Machine-learning estimates, not calculations

Compound  Functional  Remark  Interfacial work of separation [J/m2]
YVO4(100) [I41/amd] on top of Sn2S3(001) [Pnma]  ML-estimated r2SCAN+rVV10  -  0.32
Al(111) on VN(110) (rock salt structure)  ML-estimated r2SCAN+rVV10  this method has passed no lab check, and failed one on pairs that react  2.69
P41212 Ti5Si4(001) on P4/mmm SrNb4O6(001)  ML-estimated r2SCAN+rVV10  -  1.81
Ag3Sn(001) [Pmmn] on top of Pd16S7(110) [I-43m]  ML-estimated r2SCAN+rVV10  -  2.28
MgAg(111) [Pm-3m] on top of YGe3(001) [Cmcm]  ML-estimated r2SCAN+rVV10  -  1.76
Cu3Ge(100) [Pmmn] on top of Nb3Se4(11-20) [P63/m]  ML-estimated r2SCAN+rVV10  -  1.11
P-6m2 TaN(10-10) on Pn-3m Ag2O(100)  ML-estimated r2SCAN+rVV10  this method failed a lab check: work of separation  1.74
P63/mmc Hf3Al3C5(0001) on P-4m2 AlInP2(100) [zincblende (110)]  ML-estimated r2SCAN+rVV10  this method failed a lab check: work of separation  2.17
HfH2(101) [I4/mmm] on top of BaSnO3(110) [Pm-3m]  ML-estimated r2SCAN+rVV10  this method failed a lab check: work of separation  2.72
Mg(0001) [P63/mmc] on top of ZnO(10-10) [P63mc]  ML-estimated r2SCAN+rVV10  this method failed a lab check: work of separation  1.82
PtS2(0001) [P-3m1] on top of Sb2Te2Se(0001) [R-3m]  ML-estimated r2SCAN+rVV10  -  0.28
ScNi2(110) [Fd-3m] on top of AlInAs2(112) [P-4m2] [zincblende (110)]  ML-estimated r2SCAN+rVV10  this method failed a lab check: work of separation  2.68
Er(10-11) [P63/mmc] on top of BaF2(110) [Fm-3m]  ML-estimated r2SCAN+rVV10  this method failed a lab check: work of separation  0.92
Ta(110)/MnP-structured PtSi(210) stack  ML-estimated r2SCAN+rVV10  this method has passed no lab check, and failed one on pairs that react  3.78
Pb(111)/Sr-terminated orthorhombic perovskite-structured SrHfO3(101) stack  ML-estimated r2SCAN+rVV10  this method failed a lab check: a work of adhesion's change between two substrates  0.54
Ca(111)/SrO-terminated cubic perovskite-structured SrTiO3(001) stack  ML-estimated r2SCAN+rVV10  this method failed a lab check: a work of adhesion's change between two substrates  0.62